compound & theory & remark & band offset CBM(second layer) − CBM(first layer) [eV] \\
\hline
InGaAs (In content 56.25%)/In$_{0.1875}$Al$_{0.8125}$As$_{0.6875}$Sb$_{0.3125}$ heterojunction, coherently strained to (001)-oriented GaSb & ML-HSE06 with spin–orbit coupling & this method failed a lab check & 1.0 \\
In$_{0.3125}$Al$_{0.0625}$Ga$_{0.625}$As$_{0.6875}$Sb$_{0.3125}$/In$_{0.25}$Al$_{0.75}$As$_{0.625}$Sb$_{0.375}$ heterojunction, coherently strained to (110)-oriented In$_{0.9375}$Ga$_{0.0625}$As & ML-HSE06 with spin–orbit coupling & this method failed a lab check & 0.8 \\
AlAsSb (Sb content 75%)/gallium antimonide heterojunction, coherently strained to (001)-oriented InP & ML-HSE06 with spin–orbit coupling & this method failed a lab check & 0.1 \\
InAlAs (In content 18.75%)/In$_{0.25}$Al$_{0.0625}$Ga$_{0.6875}$As heterojunction, coherently strained to (001)-oriented InP & ML-HSE06 with spin–orbit coupling & this method failed a lab check & -0.6 \\
gallium antimonide/MgSeTe (Te content 62.5%) heterojunction, coherently strained to (001)-oriented AlAs$_{0.75}$Sb$_{0.25}$ & ML-HSE06 with spin–orbit coupling & this method failed a lab check & 0.1 \\
InAs0.9375Sb0.0625/In0.6875Ga0.3125As0.6875Sb0.3125 on Al0.75Ga0.25Sb(001) & ML-HSE06 with spin–orbit coupling & this method failed a lab check & 0.1 \\
HgMgS (Hg content 50%)/germanium heterojunction, coherently strained to (001)-oriented GaP & ML-HSE06 with spin–orbit coupling & this method failed a lab check & 0.5 \\
In0.1875Ga0.8125N/In0.25Al0.75N on AlN(0001) & ML-HSE06 with spin–orbit coupling & this method failed a lab check & 0.5 \\
germanium/InGaAs (In content 62.5%) heterojunction, coherently strained to (001)-oriented GaAs & ML-HSE06 with spin–orbit coupling & this method failed a lab check & -0.4 \\
In0.125Al0.875N/Al0.875Ga0.125N on Al0.5Ga0.5N(10−10) & ML-HSE06 with spin–orbit coupling & this method failed a lab check & 0.5 \\
SiGe (Ge content 12.5%)/SiGe (Ge content 37.5%) heterojunction, coherently strained to (110)-oriented Ge & ML-HSE06 with spin–orbit coupling & this method failed a lab check & 0.2 \\
In$_{0.125}$Al$_{0.75}$Ga$_{0.125}$As/In$_{0.25}$Ga$_{0.75}$As$_{0.75}$Sb$_{0.25}$ heterojunction, coherently strained to (110)-oriented GaSb & ML-HSE06 with spin–orbit coupling & this method failed a lab check & -0.6 \\
InGaP (In content 43.75%)/AlGaAs (Al content 6.25%) heterojunction, coherently strained to (001)-oriented GaSb & ML-HSE06 with spin–orbit coupling & this method failed a lab check & -0.2 \\
In0.0625Ga0.9375As0.625Sb0.375/In0.625Al0.375P on In0.3125Al0.6875P(001) & ML-HSE06 with spin–orbit coupling & this method failed a lab check & 0.1 \\
In$_{0.9375}$Ga$_{0.0625}$As$_{0.375}$P$_{0.625}$/GaAsSb (Sb content 43.75%) heterojunction, coherently strained to (001)-oriented InP & ML-HSE06 with spin–orbit coupling & this method failed a lab check & 0.3 \\
InGaSb (In content 12.5%)/indium phosphide heterojunction, coherently strained to (110)-oriented InP & ML-HSE06 with spin–orbit coupling & this method failed a lab check & -0.3 \\
ZnCdSe (Zn content 50%)/Al$_{0.5625}$Ga$_{0.4375}$As$_{0.375}$Sb$_{0.625}$ heterojunction, coherently strained to (001)-oriented GaSb & ML-HSE06 with spin–orbit coupling & this method failed a lab check & 0.7 \\
GaAs0.3125P0.6875/Si0.125Ge0.875 on GaAs(110) & ML-HSE06 with spin–orbit coupling & this method failed a lab check & -0.2 \\
CdSSe (Se content 62.5%)/indium arsenide heterojunction, coherently strained to (001)-oriented GaSb & ML-HSE06 with spin–orbit coupling & this method failed a lab check & -0.3 \\
In$_{0.8125}$Ga$_{0.1875}$As$_{0.0625}$P$_{0.9375}$/In$_{0.0625}$Al$_{0.5}$Ga$_{0.4375}$Sb heterojunction, coherently strained to (110)-oriented ZnTe & ML-HSE06 with spin–orbit coupling & this method failed a lab check & 1.0 \\
In$_{0.3125}$Ga$_{0.6875}$As$_{0.4375}$P$_{0.5625}$/In$_{0.25}$Al$_{0.5625}$Ga$_{0.1875}$As$_{0.375}$Sb$_{0.625}$ heterojunction, coherently strained to (001)-oriented InP & ML-HSE06 with spin–orbit coupling & this method failed a lab check & 0.6 \\
AlAs0.125Sb0.875/AlAs0.3125Sb0.6875 on InAs0.625P0.375(001) & ML-HSE06 with spin–orbit coupling & this method failed a lab check & -0.1 \\
AlAsSb (Sb content 18.75%)/SiGe (Ge content 50%) heterojunction, coherently strained to (001)-oriented GaSb & ML-HSE06 with spin–orbit coupling & this method failed a lab check & -0.6 \\
Zn0.375Cd0.625Se/Zn0.4375Cd0.1875Mg0.375Se on InAs(110) & ML-HSE06 with spin–orbit coupling & this method failed a lab check & 0.4 \\
AlGaAs (Al content 6.25%)/InAlP (In content 18.75%) heterojunction, coherently strained to (001)-oriented GaAs & ML-HSE06 with spin–orbit coupling & this method failed a lab check & -0.2 \\
Al0.0625Ga0.9375As/In0.5Al0.5As0.75P0.25 on InP(001) & ML-HSE06 with spin–orbit coupling & this method failed a lab check & 0.4 \\
InGaAs (In content 50%)/aluminum antimonide heterojunction, coherently strained to (001)-oriented InAs$_{0.5}$P$_{0.5}$ & ML-HSE06 with spin–orbit coupling & this method failed a lab check & 1.1 \\
AlAs0.5P0.5/Ge on InP0.875Sb0.125(001) & ML-HSE06 with spin–orbit coupling & this method failed a lab check & -0.2 \\
AlGaAs (Al content 87.5%)/AlGaAs (Al content 43.75%) heterojunction, coherently strained to (110)-oriented InP & ML-HSE06 with spin–orbit coupling & this method failed a lab check & -0.3 \\
SiGe (Ge content 53.125%)/aluminum arsenide heterojunction, coherently strained to (001)-oriented GaAs & ML-HSE06 with spin–orbit coupling & this method failed a lab check & 0.2 \\
In0.125Al0.8125Ga0.0625As0.875Sb0.125/Cd0.6875Mg0.3125Se on InAs(001) & ML-HSE06 with spin–orbit coupling & this method failed a lab check & -0.5 \\
Hg0.6875Zn0.3125Te/Hg0.6875Zn0.0625Cd0.25Te on CdTe(110) & ML-HSE06 with spin–orbit coupling & this method failed a lab check & 0.0 \\